compound	symmetry	system	functional	remark	transition level above valence band (0/-1) [eV]
In2GeS4	Pnma	Ta on Ge's site	ML-DD-RSH-CAM	further charges may be stable	1.62
monoclinic ZnTiNb$_2$O$_8$	P2	point defect Nb$_{Ti}$	ML-r²SCAN with HSE06 band edges	further charges may be stable	4.13
tetragonal Sr$_2$TeF$_2$	I4/mmm	point defect O$_{F}$	ML-r²SCAN with HSE06 band edges	further charges may be stable	0.17
monoclinic TeSO$_4$	Cc	point defect v$_{O}$	ML-hybrid DFT (HSE06)	further charges may be stable	3.06
BaNdGaO4	P212121	N on O's site	ML-r²SCAN with HSE06 band edges	further charges may be stable; 4f levels left out	2.18
AlSiSe3	P-31m	N on Se's site	ML-r²SCAN+rVV10 with HSE06 band edges	further charges may be stable	0.71
monoclinic Au$_2$(Te$_2$O$_5$)(TeO$_3$)$_2$	C2/c	point defect H$_{i}$	ML-hybrid DFT (HSE06)	further charges may be stable	2.61
In7AlP8	F-43m	C on P's site	ML-r²SCAN+rVV10 with HSE06 band edges	further charges may be stable	0.04
LuTaO4	I41/a	Mg on Lu's site	ML-hybrid DFT (HSE06)	further charges may be stable	0.58
tetragonal SrZnAsBr	P4/nmm	point defect Sn$_{As}$	ML-hybrid DFT (HSE06)	further charges may be stable	0.60
orthorhombic SrSO$_4$	Pnma	point defect N$_{O}$	ML-hybrid DFT (HSE06)	further charges may be stable	2.70
monoclinic K$_3$ScF$_6$	P2$_1$/c	point defect v$_{F}$	ML-hybrid DFT (HSE06)	further charges may be stable	8.61
rhombohedral MgLu$_{10}$O$_{16}$	R3m	point defect Co$_{Mg}$	ML-r²SCAN with HSE06 band edges	further charges may be stable	4.57
tetragonal ZnSnN$_2$	I$\bar{4}$2d	point defect Co$_{Sn}$	ML-r²SCAN with HSE06 band edges	further charges may be stable	1.07
orthorhombic ZnSnAsP	I2$_1$2$_1$2$_1$	point defect Mn$_{Sn}$	ML-r²SCAN with HSE06 band edges	further charges may be stable	0.31
rhombohedral KDyS$_2$	R$\bar{3}$m	point defect N$_{S}$	ML-r²SCAN+rVV10 with HSE06 band edges	further charges may be stable; 4f levels left out	0.83
monoclinic Gd$_2$NbO$_5$	Cm	point defect N$_{O}$	ML-hybrid DFT (HSE06)	further charges may be stable	0.49
orthorhombic In$_2$Ge$_2$S$_4$O	Pmc2$_1$	point defect Cl$_{O}$	ML-hybrid DFT (HSE06)	further charges may be stable	1.53
CdSeTeO6	P-421m	Se on Te's site	ML-DD-RSH-CAM	further charges may be stable	3.89
spinel Er$_2$MgSe$_4$	-	point defect Ag$_{Mg}$	ML-hybrid DFT (HSE06)	further charges may be stable; 4f levels left out	0.39
Cu3Mn2Ge3B6	I-43m	B vacancy	ML-r²SCAN with HSE06 band edges	further charges may be stable	0.31
Ba2BiInSe5	Cmc21	N on Se's site	ML-r²SCAN+rVV10 with HSE06 band edges	further charges may be stable	0.34
Ba(N3)2	P21/m	C on N's site	ML-r²SCAN with HSE06 band edges	further charges may be stable	1.80
trigonal ScF$_3$	P$\bar{3}$c1	point defect Sc$_{i}$	ML-DD-RSH-CAM	further charges may be stable	9.34